A fitted model's guesses for materials that may not exist (not calculations).

When Ir2Rh3Cu [P-3m1] is calculated with ML-DFT (r2SCAN), the imaginary part of the interband dielectric function at 1 eV is 85. We ran ML-DFT (r2SCAN) on SrMgZnBe2 [I-4m2] and found that its 66 component of the elastic stiffness tensor in Voigt notation is 30.4 GPa. We ran ML-r2SCAN+rVV10 on ZnNi(CAs)4 [Cmcm] and found that its maximum sphere-projected spin moment is 0.58 Bohr magnetons. We ran ML-DFT (r2SCAN) on Ag3S [P-31m] and found that its ε1 at 633 nm is 9.1.